amorphous silicon lanthanum aluminum oxide (La/(Si+La+Al) = 0.11, Al/(Si+La+Al) = 0.11) / ML-r2SCAN (remark: a learned potential made the glass) / estimated bandgap with tail states 4.5 eV
amorphous Ga–As–Te (10 at.% Ga, 15 at.% As and 75 at.% Te) / ML-r2SCAN+D3 (remark: a learned potential made the glass) / estimated band gap (tail states excluded) 0.9 eV
amorphous As17S63Se20 / ML-r2SCAN+D3 (remark: a learned potential made the glass) / estimated band gap (tail states excluded) 2.0 eV
amorphous Sc-La-Mg-O-N (cation ratio Sc:La:Mg = 40:34:26, N/(N+O) = 0.4) / ML-HSE06 (remark: a learned potential made the glass) / estimated bandgap with tail states 3.2 eV
amorphous Al-Si-O-N (cation ratio Al:Si = 62:38, N/(N+O) = 0.12) / ML-HSE06 (remark: a learned potential made the glass) / estimated bandgap with tail states 4.7 eV
amorphous AlYSiOx (Al:Y:Si = 52:26:22) / ML-r2SCAN (remark: a learned potential made the glass) / estimated bandgap with tail states 4.4 eV
amorphous Te–Se (21 at.% Te and 79 at.% Se) / ML-r2SCAN+D3 (remark: a learned potential made the glass) / estimated band gap (tail states excluded) 1.2 eV
amorphous As–Te–Se (9 at.% As, 71 at.% Te and 20 at.% Se) / ML-HSE06 (remark: a learned potential made the glass) / estimated band gap (tail states excluded) 1.2 eV
amorphous Si84Al16 oxynitride with 28% N / ML-r2SCAN (remark: a learned potential made the glass) / estimated bandgap with tail states 3.9 eV
amorphous Al48Si27Sc25 oxide / ML-r2SCAN (remark: a learned potential made the glass) / estimated bandgap with tail states 4.3 eV
amorphous Ta-Si-La-O-N (cation ratio Ta:Si:La = 38:33:29, N/(N+O) = 0.2) / ML-r2SCAN (remark: a learned potential made the glass) / estimated bandgap with tail states 3.1 eV
amorphous SiAlTaOx (Si:Al:Ta = 39:37:24) / ML-HSE06 (remark: a learned potential made the glass) / estimated bandgap with tail states 5.0 eV
amorphous SrSiOx (Sr:Si = 62:38) / ML-r2SCAN (remark: a learned potential made the glass) / estimated bandgap with tail states 3.9 eV
amorphous Sc57Ta33Si6Ti4 oxide / ML-r2SCAN (remark: a learned potential made the glass) / estimated bandgap with tail states 3.7 eV
amorphous Si–Sb–Te–Se (21 at.% Si, 16 at.% Sb, 43 at.% Te and 20 at.% Se) / ML-r2SCAN+D3 (remark: a learned potential made the glass) / estimated band gap (tail states excluded) 1.5 eV
amorphous SiMgScOx (Si:Mg:Sc = 49:37:14) / ML-HSE06 (remark: a learned potential made the glass) / estimated bandgap with tail states 5.6 eV
amorphous Si–As–Se (17 at.% Si, 7 at.% As and 76 at.% Se) / ML-HSE06 (remark: a learned potential made the glass) / estimated band gap (tail states excluded) 2.5 eV
amorphous As24Si7Se69 / ML-r2SCAN+D3 (remark: a learned potential made the glass) / estimated band gap (tail states excluded) 1.8 eV
amorphous AlGeYTiOx (Al:Ge:Y:Ti = 44:27:16:13) / ML-r2SCAN (remark: a learned potential made the glass) / estimated bandgap with tail states 3.5 eV
amorphous Si-Al-O-N (cation ratio Si:Al = 81:19, N/(N+O) = 0.24) / ML-r2SCAN (remark: a learned potential made the glass) / estimated bandgap with tail states 4.0 eV
amorphous Si-Ta-Y-O-N (cation ratio Si:Ta:Y = 73:21:6, N/(N+O) = 0.18) / ML-r2SCAN (remark: a learned potential made the glass) / estimated bandgap with tail states 2.8 eV
amorphous Si-Sr-O-N (cation ratio Si:Sr = 55:45, N/(N+O) = 0.23) / ML-r2SCAN (remark: a learned potential made the glass) / estimated bandgap with tail states 3.2 eV
amorphous Al51La49 oxide / ML-HSE06 (remark: a learned potential made the glass) / estimated bandgap with tail states 5.1 eV
amorphous SiAlYOx (Si:Al:Y = 44:33:23) / ML-r2SCAN (remark: a learned potential made the glass) / estimated bandgap with tail states 4.6 eV